Surrogate-model predictions

[ML-r2SCAN+rVV10] Fm-3m ErSb(100) on Fd-3m Si(100) (remark: this method failed a lab check: work of separation): work of separation (WoS) = 1.33 J m⁻²
[ML-r2SCAN+rVV10] Ti5Si4(101) on top of TiB(001): work of separation (WoS) = 4.23 J m⁻²
[ML-r2SCAN+rVV10] YSi(010) on top of NbAu2(10-10): work of separation (WoS) = 2.78 J m⁻²
[ML-r2SCAN+rVV10] Co2Si(100) on top of BiGaO3(100) (remark: this method failed a lab check: work of separation): work of separation (WoS) = 2.02 J m⁻²
[ML-r2SCAN+rVV10] TiN(100) on top of KYS2(10-14) (remark: this method failed a lab check: work of separation): work of separation (WoS) = 0.64 J m⁻²
[ML-r2SCAN+rVV10] Pt(111) coating on TaN(10−11) (ε-TaN type) (remark: this method has passed no lab check, and failed one on pairs that react): interfacial cleavage energy = 4 J m⁻²
[ML-r2SCAN+rVV10] PdAs2(111) on top of Al4C3(0001) (remark: this method failed a lab check: work of separation): work of separation (WoS) = 1.36 J m⁻²
[ML-r2SCAN+rVV10] TlErS2(0001) on top of RbHoS2(0001): work of separation (WoS) = 0.73 J m⁻²
[ML-r2SCAN+rVV10] Fd-3m MgSc2S4(110) on Cc Cu2SiSe3(010): work of separation (WoS) = 0.67 J m⁻²
[ML-r2SCAN+rVV10] PbClF(001) on top of TiS3(001): work of separation (WoS) = 0.23 J m⁻²
[ML-r2SCAN+rVV10] Pm-3m ScPd3(111) on Pm-3m Ti3AlC(100): work of separation (WoS) = 3.29 J m⁻²
[ML-r2SCAN+rVV10] Pnnm CrB4(100) on Pm-3m ScPt(110): work of separation (WoS) = 3.86 J m⁻²
[ML-r2SCAN+rVV10] RuO2(101) on top of Ta5B6(010): work of separation (WoS) = 3.71 J m⁻²
[ML-r2SCAN+rVV10] Pnma PtSi(100) on C2/c SrAl4O7(100) (remark: this method failed a lab check: work of separation): work of separation (WoS) = 0.93 J m⁻²
[ML-r2SCAN+rVV10] Ti9Se2(010) on top of hexagonal CdSe(10-10) (remark: this method failed a lab check: work of separation): work of separation (WoS) = 1.23 J m⁻²
[ML-r2SCAN+rVV10] TaNi3(001) on top of AlPO4(0001) (remark: this method failed a lab check: work of separation): work of separation (WoS) = 1.58 J m⁻²
[ML-r2SCAN+rVV10] F-43m ZnS(100) on Fm-3m KI(100): work of separation (WoS) = 0.33 J m⁻²
[ML-r2SCAN+rVV10] SnWO4(010) on top of Ta3N5(001): work of separation (WoS) = 1.19 J m⁻²
[ML-r2SCAN+rVV10] CuAu(110) on top of MgAg(110): work of separation (WoS) = 2.51 J m⁻²
[ML-r2SCAN+rVV10] C2/c LaNbO4(110) on P-421m AgYTe2(001): work of separation (WoS) = 0.57 J m⁻²
[ML-r2SCAN+rVV10] rock-salt NbN(100) on top of Rh2P(110): work of separation (WoS) = 2.52 J m⁻²
[ML-r2SCAN+rVV10] W(110) coating on ruthenium diboride-structured RuB2(210) (remark: this method has passed no lab check, and failed one on pairs that react): interfacial cleavage energy = 4.79 J m⁻²
[ML-r2SCAN+rVV10] AlF3(10-11) on top of K2Te(111): work of separation (WoS) = 0.34 J m⁻²
[ML-r2SCAN+rVV10] Ac2O3(0001) on top of MgV2O6(10-1): work of separation (WoS) = 1.52 J m⁻²
[ML-r2SCAN+rVV10] LiZn(110) on top of Zn2SnO4(010) [spinel (110)] (remark: this method failed a lab check: work of separation): work of separation (WoS) = 2.95 J m⁻²
[ML-r2SCAN+rVV10] R-3 BaSnF6(11-20) on P-3m1 BaMg2Sb2(0001): work of separation (WoS) = 0.6 J m⁻²
[ML-r2SCAN+rVV10] BaSiF6(10-10) on top of polar orthorhombic ZrO2(100): work of separation (WoS) = 0.59 J m⁻²
[ML-r2SCAN+rVV10] Pm-3m YbIn(111) on Pm-3m HoMg(110): work of separation (WoS) = 2.02 J m⁻²
[ML-r2SCAN+rVV10] NaInS2(10-14) on top of CaF2(110): work of separation (WoS) = 0.72 J m⁻²
[ML-r2SCAN+rVV10] Fd-3m Bi2Ru2O7(100) on Fm-3m KBr(100) (remark: this method failed a lab check: work of separation): work of separation (WoS) = 0.44 J m⁻²
[ML-r2SCAN+rVV10] SrTl(110) on top of orthorhombic CaSnO3(001) (remark: this method failed a lab check: work of separation): work of separation (WoS) = 1.99 J m⁻²
[ML-r2SCAN+rVV10] PtSn2(111) on top of RbLuS2(10-14) (remark: this method failed a lab check: work of separation): work of separation (WoS) = 0.5 J m⁻²